## GaBO3 (gallium borate) (R-3c)
ML-PBE0, of the electrons alone, at long wavelengths results
refractive index: 1.81

## ordered Sr0.5Ba0.5O (R-3m)
ML-r²SCAN results
refractive index: 1.92